These calculated values have been blurred a little, so none is exact.

Q: What is the approximate r²SCAN (4-/3-) thermodynamic transition level above the valence band edge for a vacancy of O next to a vacancy of O in hexagonal La2O3 (P-3m1)? A: 3.80 eV.
According to approximate PBE0, the (2+/3+) thermodynamic transition level above the valence band edge for N_O–N_O in cubic scandium oxide (Ia-3) equals 2.38 eV.
In this work, the (0/+) thermodynamic transition level above the valence band edge for Y_Ca–Na_Ca in cubic calcium fluoride (CaF2) (Fm-3m) at the approximate r²SCAN level is about -0.5 eV.
Question: For Zn_Ga–Be_Ga in beta-gallium oxide (C2/m) (remark: the host may rearrange around Be_Ga–Zn_Ga(+2); the host may rearrange around Be_Ga–Zn_Ga(+1)), what is the (+/2+) thermodynamic transition level above the valence band edge in approximate PBE0? Answer: about 0.97 eV.
The short answer is that the approximate r²SCAN (0/+) thermodynamic transition level above the valence band edge for Fe_i–Sn_Si in silicon (Si) is about -0.2 eV.
